Estimated by a model fitted to DFT

Crystal, Theory, Remark, Result
Au(001) on a Ca-terminated CaSnO3(010) substrate, ML-r²SCAN+rVV10, this method failed a lab check: a work of adhesion's change between two substrates, work of separation (WoS) 0.89 J m-2
P21 HfZrO4(10-2) [ferroelectric hafnia (210)] on Pnma NaMgF3(010), ML-r²SCAN+rVV10, -, work of interfacial separation 1.36 J m-2
Fd-3m HfMo2(100) on P63/mmc Ti3SiC2(0001), ML-r²SCAN+rVV10, -, work of interfacial separation 5.13 J m-2
Pm-3n Nb3Pt(111) on R-3m Sb2Te2Se(0001), ML-r²SCAN+rVV10, this method failed a lab check: work of separation, work of interfacial separation 2.77 J m-2
Pm-3m LuMg(100) on Pm-3m BaZrO3(100), ML-r²SCAN+rVV10, this method failed a lab check: work of separation, work of interfacial separation 2.03 J m-2
R32 Ni3Se2(10-11) on P213 PtAl(100), ML-r²SCAN+rVV10, -, work of interfacial separation 1.49 J m-2
I4/mcm Hf2Si(101) on P4/mmm TaRu(110), ML-r²SCAN+rVV10, -, work of interfacial separation 4.7 J m-2
Pn-3m SiC2N4(110) on Pa-3 MgSe2(110), ML-r²SCAN+rVV10, -, work of interfacial separation 0.71 J m-2
Fm-3m Co2FeAl(100) on Cmcm NiB(010), ML-r²SCAN+rVV10, -, work of interfacial separation 5.21 J m-2
Pm-3m Ba3SnO(100) on Pm-3m ZrRu(111), ML-r²SCAN+rVV10, -, work of interfacial separation 2.44 J m-2
Fm-3m LaTe(100) on P21212 Pd7Se4(100), ML-r²SCAN+rVV10, -, work of interfacial separation 2.22 J m-2
Fm-3m NbC(100) on P63/mmc BN(0001), ML-r²SCAN+rVV10, this method failed a lab check: work of separation, work of interfacial separation 0.45 J m-2